Learned estimates of DFT results for possibly hypothetical materials (not simulated directly).

[ML-r2SCAN] Mg₂Zn₂PBr₅ in P2₁/m: CBM effective mass = 0.33 m_e